Estimates, from a fitted model

Columns: ML-estimated fusion temperature [K]; ML-estimated formation enthalpy [eV/atom]; ML-estimated bulk modulus B [GPa]; ML-estimated atomic volume Ω [Å³]; ML-estimated linear thermal expansion coefficient [10⁻⁶/K]
C6Br6 | 574, 0.10, 12.1, 21.3, 37.3
Zr3Cu4 | 1225, -0.15, 118, 16.36, 11.4
SrCdSn3As2P2 | 1034, -0.41, 49.8, 25.8, 11.6
YbPd2 | 1665, -0.84, 133, 17.73, 13.7
Ho26Sn9Re8 | 1733, -0.55, 79, 25.2, 9.8
CdH2 | 452, 0.17, 28.4, 12.43, 25.0
Tm26Zn9Ge8 | 1526, -0.64, 69, 23.9, 11.4
Li2Zn3GeS6 | 1293, -1.04, 55, 19.87, 9.4